At the ML-r2SCAN+rVV10 level, a film of Sb2Te(0001) on Mo(110) (remark: this method failed a lab check) shows a work of interfacial separation of 1.99 J/m^2. According to ML-DFT (r2SCAN), the (20-1) surface plane of Y-Pt-Ga compound Y2PtGa2 (C2/m) has a γ_surf of 0.98 J/m^2. According to ML-DFT (r2SCAN), BaAgGaGe2 (I-4m2) has a B0 of 59 GPa. At the ML-DFT (r2SCAN) level, Ag6InZnZrSr4 (I-4) shows a formation energy per atom of -0.21 eV atom⁻¹. According to ML-r2SCAN+rVV10, a film of AlGaAs2(100) [zincblende (110)] on Pb2O3(100) (remark: this method failed a lab check) has a work of interfacial separation of 1.49 J/m^2. According to ML-r2SCAN+rVV10, amorphous Sb43Se52Te5 (remark: a learned potential made the glass) has an E-modulus of 19.6 GPa. According to ML-HSE06 with spin–orbit coupling, the In0.8125Al0.1875As0.625Sb0.375/InP interface, strained to InP (001) (remark: this method failed a lab check) has a valence band offset (In0.8125Al0.1875As0.625Sb0.375 relative to InP) of 0.95 eV. At the ML-r2SCAN+U level, Pt2Ni2CuTaS12 (Ima2) shows an estimated energy band gap of 0.13 eV. At the ML-DFT (r2SCAN) level, Rh4La2GeSi3 (P-4m2) shows an estimated energy band gap of 0.00 eV. According to ML-DFT (r2SCAN), amorphous B13Co68Y19 (remark: a learned potential made the glass) has a gravimetric density of 7.08 g/cm^3. According to ML-r2SCAN+rVV10, C4H6CdO6 (P-1) has a CBM effective mass of 5.1 mₑ. According to ML-DFT (r2SCAN), the C–Li antisite pair in sodium lithium carbide (NaLiC12) (P6/mmm) (charge: 0) has an E_f (close antisite pair) of 5.61 eV.